Approximate values from a learned model for materials that may not exist.

- Zn(0001) on top of MgWO4(−111): ML-r2SCAN+rVV10 with HSE06 band edges n-type barrier height 0.47 eV
- LiY3GeS7 in P63, No. 173, single Ge ↔ Li site swap, charge: 0: ML-r2SCAN close anti-site pair energy 2.09 eV
- La0.43Sn0.32Ga0.25O1.66 glass: ML-r2SCAN+rVV10 (remark: a learned potential made the glass) energy of formation ΔE_f -2.66 eV/atom
- Zr3NiO(130) slab in Cmcm, No. 63: ML-r2SCAN energy of adsorption of OH (r²SCAN meta-GGA) -2.53 eV
- Si6H14ClEuN10O7 in P-1, No. 2: ML-r2SCAN+rVV10 predicted bandgap 0.34 eV
- Cu(001) on top of CaF2(110): ML-r2SCAN+rVV10 with HSE06 band edges n-type barrier height 4.24 eV
- Ta in Im-3m, dilute Ru solute: ML-r2SCAN enthalpy of dissolution of the solute from its elemental form -1.34 eV
- monoclinic NbTe2(10-1)/α-CaF2(111) interface: ML-r2SCAN+rVV10 with HSE06 band edges (remark: this method failed a lab check) n-type barrier height 4.58 eV
- Li3Au4Ba in Pmna, No. 53: ML-r2SCAN predicted bandgap 0.00 eV
- CaNd4Sb4Te in I-43m, No. 217: ML-r2SCAN (remark: 4f levels left out) predicted bandgap 0.00 eV
- Nd3BeYS7 in P63, No. 173, temperature: 300 K: ML-r2SCAN lattice contribution to thermal conductivity in the isotopically pure limit 1.92 W m⁻¹ K⁻¹
- Ba3P2Cl4 in P42/m: ML-HSE06 predicted bandgap 2.52 eV
- rubidium calcium chloride(001) slab in Pnma, No. 62, from the bulk band edges: ML-HSE06 ionization potential (IP) 8.37 eV
- amorphous Se42Sr37Al11Ti10 oxide: an ML model of a learned potential density 3.98 g/cm3
- amorphous Zr61Al19Y10Ta10 oxide: ML-r2SCAN+rVV10 (remark: a learned potential made the glass) energy of formation ΔE_f -3.55 eV/atom
- BeAg2ZrF8 in I-4, No. 82: ML-r2SCAN optical dielectric constant 2.64
- MgAgGe in P-62m, No. 189: ML-HSE06 predicted bandgap 0.00 eV
- Hf2TiRu2Se8 in C2, No. 5: ML-r2SCAN+rVV10 Tr(κ_L)/3 of the isotopically pure material at 300 K (BTE, r2SCAN functional) 3.07 W m⁻¹ K⁻¹
- amorphous Sc46Sr33Ge21 oxide: ML-HSE06 (remark: a learned potential made the glass) predicted electronic band gap taking tail states into account 4.85 eV
- rhombohedral RbHoS2(0001) with an A-Nd2O3(01-11) overlayer: ML-r2SCAN+rVV10 with HSE06 band edges (remark: 4f levels left out) valence band discontinuity ΔE_v (positive if higher in Nd2O3) -3.73 eV
- amorphous Si60B30Al10 oxide: ML-r2SCAN+rVV10 (remark: a learned potential made the glass) elastic modulus 52.8 GPa
- Mo3Au5N in C2: ML-r2SCAN+rVV10 B_0 203 GPa
- EuNi2Sb2 in Pm, No. 6: ML-r2SCAN predicted bandgap 0.00 eV
- amorphous SiO2–HfO2 dielectric stack incorporating a layer of Sc–Ta–O with cation fractions of 75% Sc and 25% Ta: ML-r2SCAN (remark: a learned potential made the glass; this method failed a lab check; the HfO2 is largely crystalline) V_th shift -0.100 V
- Tm2InRhO6 in Pnma, No. 62: ML-HSE06 (remark: 4f levels left out) predicted bandgap 3.35 eV
- Ba3In2(PO4)4(100) slab in P21/c, No. 14, from the bulk band edges: ML-r2SCAN ionization potential (IP) 6.59 eV
- LaCoAl4(100) slab in Cmcm, No. 63: ML-r2SCAN γ_surf 1.35 J/m^2
- Nd4MgIr in F-43m: ML-r2SCAN elastic shear modulus 22.1 GPa
- C6H5CuOS in P212121, No. 19: ML-r2SCAN+rVV10 CBM effective mass 3.5 m₀
- Cu4Ag in Pmmn, No. 59: ML-r2SCAN plasma frequency 8.39 eV
- AlSiBOxNy glass (Al:Si:B = 57:25:18, O:N = 75:25): ML-r2SCAN with HSE06's shift (remark: a learned potential made the glass; this method failed a lab check) predicted Tauc optical gap 5.43 eV
- ZrTiSi4(11-22) slab in P-6m2, No. 187: ML-r2SCAN work function φ 4.27 eV